Surrogate-model predictions

formula	theory	remark	work of separation [J/m²]
tetragonal Zr<sub>5</sub>Te<sub>4</sub> (100) on a rhombohedral SnSb<sub>2</sub>Te<sub>4</sub> (0001) substrate	ML-r2SCAN+rVV10	this method failed a lab check: work of separation	0.38
film of iridium (001) on lanthanum oxychloride (001)	ML-r2SCAN+rVV10	this method failed a lab check: a work of adhesion's change between two substrates	0.81
cubic carbon (100) on a rhombohedral KErS<sub>2</sub> (10-11) substrate	ML-r2SCAN+rVV10	-	1.38
hexagonal niobium diboride (10-11) on an orthorhombic CaAg (010) substrate	ML-r2SCAN+rVV10	-	1.85
I4/mmm SrGa4(112) on Fm-3m PtSn2(110)	ML-r2SCAN+rVV10	-	1.28
P4/mmm MnPt(001) on Pm-3m Ba3SnO(110)	ML-r2SCAN+rVV10	-	1.23
tetragonal dicobalt boride (211) on a cubic cobalt disilicide (110) substrate	ML-r2SCAN+rVV10	-	4.42
cubic zinc chromite (100) on a tetragonal tin monoxide (001) substrate	ML-r2SCAN+rVV10	-	0.84
cubic copper (111) on a cubic LaZn (110) substrate	ML-r2SCAN+rVV10	-	2.57
hexagonal molybdenum phosphide (0001) on a cubic barium stannate (100) substrate	ML-r2SCAN+rVV10	this method failed a lab check: work of separation	3.28
cubic vanadium (110) on a tetragonal TiAlN<sub>2</sub> (001) [rock salt (100)] substrate	ML-r2SCAN+rVV10	-	4.05
P-421m BaSe3(001) on P63mc AlN(11-20)	ML-r2SCAN+rVV10	-	0.71